{"compound": "Y6MgSn2Se14", "space_group": "P3", "method": "ML-r²SCAN with spin–orbit coupling", "energy separation of the spin-split conduction bands [meV]": 0.4}
{"compound": "Sc15In32GaO72", "space_group": "P3", "method": "ML-r²SCAN shifted to the HSE06 gap", "theoretical maximum power conversion efficiency of a 0.5 μm thick solar cell from direct absorption [%]": 0.0}
{"compound": "TiCo2Al", "space_group": "Fm-3m", "method": "ML-r²SCAN", "ε_2 at 3 eV excluding the intraband (Drude) term": 24.7}
{"compound": "Ca4In13Ni2Sn3Se6", "space_group": "Cm", "method": "ML-r²SCAN", "elastic constant C33 [GPa]": 77}